Surrogate-model predictions for materials that may not exist (not calculations).

Compound & Space group & Theory & Remark & Result \\
\hline
a-Si$_{0.82}$B$_{0.18}$O$_{0.995}$N$_{0.61}$ & - & ML-r²SCAN with HSE06's shift & a learned potential made the glass; this method failed a lab check & estimated optical band gap (Tauc) 5.30 eV \\
Ba$_6$PtCu$_2$(001) slab & Immm, orthorhombic & ML-r²SCAN+rVV10 & - & work function 2.46 eV \\
LaPd$_5$/silicon(001) stack & - & ML-r2SCAN meta-GGA & - & γ$_{int}$ -1.13 J m⁻² \\
P$\bar{3}$m1 CaCd$_2$As$_2$(0001) deposited on R$\bar{3}$ magnesium titanate (01$\bar{1}$2) & - & ML-r²SCAN+rVV10 & this method failed a lab check & W$_{sep}$ 0.74 J m⁻² \\